# Learned estimates of DFT results for possibly hypothetical materials (not simulated directly)

We ran ML-r2SCAN on Mg5As4O15(010) in P1 and found that its surface energy is 0.9 J/m². We ran ML-r2SCAN on the (11-21) surface of Sc3NiAl3Ge2 in P-62m and found that its surface energy is 1.4 J/m². We ran ML-PBEsol on the (11-3) surface of Ca2ScTaO6 in P21/c and found that its surface energy is 1.4 J/m². We ran ML-r2SCAN on ordered W4.75Mo0.25Si(210) in P4mm and found that its surface energy is 3.3 J/m².